Estimated by a model fitted to DFT

| Crystal | Space group | Case | Theory | Result |
|---|---|---|---|---|
| monoclinic HfO₂ | P2₁/c, No. 14 | Li_Hf-Mg_Hf complex | ML-HSE | association energy (Fermi level in the middle of the gap, energy cost of separating the pair) -1.08 eV |
| β-Ga2O3 | C2/m | Ca on Ga's site next to Cu on Ga's site | ML-predicted HSE | association energy (neutral defects, energy cost of separating the pair) 0.66 eV |